Surrogate-model predictions

[ML-r2SCAN+rVV10] Al(100) grown on CsBr(100) (remark: this method failed a lab check: work of separation): ideal work of separation = 0.2 J/m2
[ML-r2SCAN+rVV10] Cr(110) on top of CaF2(110) (fluorite structure) (remark: this method failed a lab check: a work of adhesion's change between two substrates): ideal work of separation = 0.8 J/m2
[ML-r2SCAN+rVV10] InTaO4(010) grown on LaAsTe(001): ideal work of separation = 1 J/m2
[ML-r2SCAN+rVV10] Pt(111) on top of TaB(111) (CrB structure) (remark: this method has passed no lab check, and failed one on pairs that react): ideal work of separation = 5 J/m2
[ML-r2SCAN+rVV10] Nb5B6(010) grown on Th3N4(0001) (remark: this method failed a lab check: work of separation): ideal work of separation = 3.2 J/m2
[ML-r2SCAN+rVV10] TaRu(111) grown on BaZrO3(100) (remark: this method failed a lab check: work of separation): ideal work of separation = 2.5 J/m2
[ML-r2SCAN+rVV10] AgMg(110) on top of Ta-terminated TaN(10−11) (tungsten carbide structure) (remark: this method has passed no lab check, and failed one on pairs that react): ideal work of separation = 2.8 J/m2
[ML-r2SCAN+rVV10] Tl(0001) on top of BaF2(110) (fluorite structure) (remark: this method failed a lab check: a work of adhesion's change between two substrates): ideal work of separation = 0.3 J/m2